Task: estimate the ML-r2SCAN+rVV10 result for an isolated In impurity in C (carbon) [P6_3/mmc].
Answer: solution enthalpy referenced to the pure solute element 7.61 eV

Task: estimate the ML-r2SCAN meta-GGA result for an isolated Cr impurity in Mn (elemental manganese) [P6_3/mmc].
Answer: solution enthalpy referenced to the pure solute element -0.03 eV